Estimated by a model fitted to DFT

[ML-estimated r2SCAN+rVV10] P6/mmm LaGa2(0001) on R-3m Sb2Te3(0001) (remark: this method failed a lab check: work of separation): ideal work of separation = 2 J m⁻²
[ML-estimated r2SCAN+rVV10] MoO2 (10-1) (P2_1/c) on top of Rb2Se (111) (Fm-3m) (remark: this method failed a lab check: work of separation): ideal work of separation = 0.5 J m⁻²